Estimated by a model fitted to DFT

fcc Pt(100) on a cubic CaF₂(111) substrate by ML-predicted r²SCAN+rVV10 (remark: this method failed a lab check: work of separation) -> work of separation W_sep 0.5 J/m2